Estimated by a model fitted to DFT

1. P63mc ZnO(10-10) on Pna21 ZnCl2(010): ML-predicted r2SCAN+rVV10 work of separation 0.9 J m⁻²